Surrogate-model predictions for real and hypothetical materials.

Mo7Pd in P4/mmm / ML-DFT-r2SCAN / elastic constant (C13) 175 GPa